Approximate values: calculated results with some random noise added.

System: Na_i at the Si₀.₅Ge₀.₅/Si(111) heterointerface (1.95×10¹⁴ per cm²) (remark: the alloy is an ordered stand-in); functional: approximate r2SCAN meta-GGA; transfer energy from bulk Si to bulk Si₀.₅Ge₀.₅: about -0.32 eV.
For the energy of partitioning from GaAs into In₀.₅Ga₀.₅P for the In₀.₅Ga₀.₅P/GaAs(001) heterojunction with an interfacial H interstitial (1.56×10¹⁴ per cm²), the approximate HSE06 hybrid DFT value is -0.2 eV.
Modelling the Sb-on-N substitutional defect at the interface of AlN on (0001)-oriented GaN (2.85×10¹⁴ per cm²) with approximate HSE06 hybrid DFT, one finds that the energy of partitioning from GaN into AlN is 1.8 eV.
Approximate r2SCAN meta-GGA predicts the energy of partitioning from InP into In₀.₅Ga₀.₅As for Ga- or In-site Al at the In₀.₅Ga₀.₅As-on-InP(001) interface (1.43×10¹⁴ per cm²) to be about 0.10 eV.
Density functional theory with approximate HSE06 hybrid DFT puts the energy of partitioning from InP into In₀.₅Ga₀.₅As for As- or P-site Se at the In₀.₅Ga₀.₅As-on-InP(001) interface (1.43×10¹⁴ per cm²) at 0.08 eV.
Approximate r2SCAN meta-GGA | substitutional Te on Ge or Si sites at the Si₀.₇₅Ge₀.₂₅/Si(001) interface (1.69×10¹⁴ per cm²) (remark: the alloy is an ordered stand-in) | transfer energy from bulk Si to bulk Si₀.₇₅Ge₀.₂₅ | -0.07 eV
Approximate r2SCAN meta-GGA predicts the energy of transfer from bulk Si₀.₂₅Ge₀.₇₅ to bulk germanium for Zn in place of Ge or Si at the interface of Ge on Si0.25Ge0.75(001) (1.59×10¹⁴ per cm²) (remark: the alloy is an ordered stand-in) to be about -0.3 eV.
The approximate HSE06 hybrid DFT transfer energy from bulk Si to bulk Si₀.₅Ge₀.₅ for substitutional Te on Ge or Si sites at the Si₀.₅Ge₀.₅/Si(110) interface (1.19×10¹⁴ per cm²) (remark: the alloy is an ordered stand-in) is about -0.02 eV.
Evaluating the energy of partitioning from GaAs into AlAs for Al- or Ga-site Fe at the AlAs-on-GaAs(001) interface (1.56×10¹⁴ per cm²) with approximate r2SCAN meta-GGA gives 0.1 eV.
For Al- or Ga-site B at the Al₀.₂₅Ga₀.₇₅As-on-GaAs(001) interface (1.56×10¹⁴ per cm²), the energy of partitioning from GaAs into Al₀.₂₅Ga₀.₇₅As expected from approximate HSE06 hybrid DFT is -0.03 eV.
When Pb in place of Ge or Si at the interface of Si on Si0.75Ge0.25(001) (1.66×10¹⁴ per cm²) (remark: the alloy is an ordered stand-in) is treated with approximate r2SCAN meta-GGA, the energy of transfer from bulk Si₀.₇₅Ge₀.₂₅ to bulk silicon is 0.05 eV.
Based on approximate HSE06 hybrid DFT, the transfer energy from bulk Si to bulk Si₀.₇₅Ge₀.₂₅ for substitutional Al on Ge or Si sites at the Si₀.₇₅Ge₀.₂₅/Si(110) interface (1.19×10¹⁴ per cm²) (remark: the alloy is an ordered stand-in) is estimated at -0.07 eV.
When Li as an interstitial at the interface of Si0.5Ge0.5 on Ge(001) (1.55×10¹⁴ per cm²) (remark: the alloy is an ordered stand-in) is treated with approximate HSE06 hybrid DFT, the transfer energy from bulk Ge to bulk Si₀.₅Ge₀.₅ is -0.17 eV.
Turning to Ga- or In-site Ge at the In₀.₅Ga₀.₅P-on-GaAs(001) interface (1.56×10¹⁴ per cm²), the approximate r2SCAN meta-GGA energy of partitioning from GaAs into In₀.₅Ga₀.₅P amounts to 0.14 eV.
